Estimated by a model fitted to DFT

tetragonal SnO, nearest-neighbor Mg_Sn–Li_i pair
functional: ML-DFT-HSE06
binding energy (positive if they attract) (Mg_Sn(0) + Li_i(+1) → Mg_Sn–Li_i(+1)): 0.17 eV